1. zinc selenide/Al₀.₆₂₅In₀.₃₇₅P heterojunction, (110) orientation, at the in-plane lattice constant of GaAs: ML-HSE06 + spin-orbit coupling (remark: this method failed a lab check) valence band lineup (ZnSe measured from In₀.₃₇₅Al₀.₆₂₅P) -0.21 eV
2. monoclinic tantalum triselenide (101̄) on a tetragonal BaNb₇O₉(001) substrate: ML-r2SCAN+rVV10 (remark: this method failed a lab check) work of separation (WoS) 0.91 J/m²
3. Ca₂PdO₃ (calcium palladium oxide) [Immm, No. 71], (001) face: ML-r2SCAN surface energy γ 0.84 J/m²
4. aluminum(001) coating on La-terminated lanthanum oxyorthosilicate (010) (X1 oxyorthosilicate structure): ML-r2SCAN+rVV10 with HSE06 band edges n-type Schottky barrier height 1.79 eV
5. CaMnZnP₂ (calcium manganese zinc phosphide) [P2/m, No. 10], (110) face, from the bulk band edges: ML-r2SCAN ionization potential 3.93 eV
6. La2CoCrO6 [P1], (01-2) surface, from the bulk band edges: ML-r2SCAN+U ionization potential 5.25 eV
7. ZrTaSnBiOs2Ru [Cc], Ta vacancy: ML-r2SCAN with HSE06 band edges (remark: further charges may be stable) acceptor ionization energy (0/-) 0.40 eV
8. Mg₂FeIr₅B₂ (magnesium iron iridium boride) [P4/mbm, No. 127], (311) face: ML-r2SCAN surface energy γ 2.35 J/m²
9. amorphous 30.7Al₂O₃–36.6SrO–32.7HfO₂ (mol%): ML-r2SCAN+rVV10 (remark: a learned potential made the glass) ρ 5.17 g/cc
10. Cr₂AgPPb₃O₁₀ [P422, No. 89]: ML-r2SCAN+U CBM effective mass 2.07 m₀
11. AlSb2O6 [P42/mnm]: ML-r2SCAN formation enthalpy -1.91 eV/atom
12. Zr₇TaO₁₆ (zirconium tantalum oxide) [Immm, No. 71], (011) face: ML-r2SCAN ionization potential 3.83 eV